crystal & symmetry & functional & CB spin-splitting coefficient α [eV Å] \\
\hline
rhombohedral Br$_{8}$CdCs$_{3}$Rb$_{3}$ & No. 166 & ML-r²SCAN with spin–orbit coupling & 0.000 \\